Estimated by a model fitted to DFT

Task: estimate the surrogate r2SCAN+rVV10 result for HfW2 (111) deposited on Bi (01-12).
Answer: work of separation W_sep 3.15 J m⁻²

Q: What does surrogate r2SCAN+rVV10 give for Y2C3 (100) deposited on Co2AlSi2 (01-11)?
A: The work of separation W_sep is 2.33 J m⁻².